Values estimated by a neural network for materials that may not exist.

[ML-r2SCAN and HSE06] Am3In13O24 (Pba2): maximum e31,f of a clamped film = 0.259 C m⁻²
[ML-DFT-r2SCAN] ordered Ga0.75Al0.25Sb (I-4): maximum e31,f of a clamped film = 0.187 C m⁻²
[ML-DFT-r2SCAN] Ca2WO3F4 (Cc): maximum e31,f of a clamped film = 0.69 C m⁻²
[ML-DFT-r2SCAN] ZnF2 (zinc fluoride) (P3121): maximum e31,f of a clamped film = 0.43 C m⁻²